{"formula": "Na₃BO₃", "sg": "R3̄c", "xc": "ML-r2SCAN", "shear modulus of elasticity [GPa]": 25.4}
{"formula": "Be₃Pd₂Rh", "sg": "P4/mmm", "xc": "ML-r2SCAN", "shear modulus of elasticity [GPa]": 106}